Estimated by a model fitted to DFT

bixbyite In2O3 (Ia-3), titanium replacing an indium atom beside sodium substituting for indium by estimated HSE06 (remark: shallow levels aren't counted) => thermodynamic 0/-1 level above the valence band 0.73 eV
BAs (F-43m), +1 state of interstitial Mn, zinc-blende by estimated HSE06 => hopping barrier for long-range diffusion 1.8 eV
wurtzite GaN, extra, interstitial Ga atom next to a N interstitial by ML-estimated HSE06 (remark: shallow levels aren't counted) => (+2/0) level measured from the valence band maximum 2.44 eV
rhombohedral LiTaO3, Si on O moving with a neighbouring V_O [-2] by ML-estimated r2SCAN => migration enthalpy 3.71 eV
alpha-quartz SiO2 (P3221), one Be atom in place of a host Si atom next to Ge occupying one Si site by ML-estimated HSE06 (remark: shallow levels aren't counted) => energy of the -1/-2 transition above the valence band top 3.04 eV
theta-Al2O3, 1NN complex of substitutional Mg on the Al site with one K atom in an interstitial position by estimated HSE06 => complex binding energy with E_F at the conduction band's bottom 0.47 eV
ZnO (P63mc), Pt in interstitial configuration in charge state +2, wurtzite by surrogate r2SCAN => migration barrier 1.14 eV
baddeleyite (ZrO2), In substituting for Zr next to a single Al atom replacing Zr by ML-predicted HSE06 (remark: shallow levels aren't counted) => +1/0 ionization level above the VBM 0.47 eV
hafnon, HfSiO4, complex of the Al-on-Hf substitution and a single Be atom replacing Si at nearest-neighbour separation by surrogate HSE06 => binding energy (positive if they attract) (Al_Hf(-1) + Be_Si(0) → Al_Hf–Be_Si(-1)) 0.84 eV
AlN (P63mc), interstitial Y atoms carrying total charge +3, wurtzite by ML-predicted r2SCAN => diffusion barrier 1.62 eV
anatase (TiO2), Lu_Ti substitution paired with the Ti vacancy by surrogate HSE06 => stabilization energy of the pair in Lu_Ti(-1) + v_Ti(-4) → Lu_Ti–v_Ti(-5) -0.14 eV
argutite (germanium oxide), vanadium interstitial defect adjacent to a substitutional Ba impurity at the Ge site by ML-predicted HSE06 hybrid DFT => association energy for Ba(Ge)^{2-} + vanadium(i)^{1+} ⇌ (Ba(Ge)-vanadium(i))^{1-} (positive if bound) 1.45 eV
3C-SiC, Co substituting C and migrating via a C vacancy with charge 0 by ML-estimated r2SCAN => migration energy 4.95 eV
Hf0.5Zr0.5O2 in hafnia's polar orthorhombic form, with Hf and Zr in alternate (001) planes, H interstitial beside Mg substituting for Zr by estimated HSE06 => binding energy in the neutral charge state 4.73 eV
cuprite (Cu2O), Ga replacing a Cu atom next to Ga replacing an O atom by estimated HSE06 => binding energy (positive if they attract) (Ga_Cu(0) + Ga_O(-1) → Ga_Cu–Ga_O(-1)) 0.64 eV
monoclinic HfO2 (P21/c), nearest-neighbour pair of one Ag atom in place of a host Hf atom and F on the O sublattice by ML-HSE06 => binding energy with pair and constituents neutral 5.47 eV